CaLa$_{2}$Te$_{4}$ (I-42d, #122); ML-DFT-r2SCAN; static dielectric constant: 23
Ta$_{2}$Ir$_{2}$GaSb (R-3m, #166); ML-DFT-r2SCAN; static dielectric constant: 28
TlSb$_{4}$F$_{13}$ (I-4, #82); ML-DFT-r2SCAN; static dielectric constant: 20
MgTiO$_{3}$ (magnesium titanium trioxide) (Pbam, #55); ML-DFT-HSE06; static dielectric constant: 62
Mn$_{3}$H$_{13}$P$_{7}$O$_{17}$ (P1, #1); ML-r2SCAN+U and HSE06; static dielectric constant: 4.8
Fe$_{3}$Bi$_{2}$AuF$_{18}$ (I-42m, #121); ML-r2SCAN+U and HSE06; static dielectric constant: 13
Mn2Os(CN)6 (P-31m); ML-DFT-r2SCAN; static dielectric constant: 8
LaYGe$_{2}$B$_{2}$O$_{10}$ (Pbam, #55); ML-DFT-r2SCAN; static dielectric constant: 13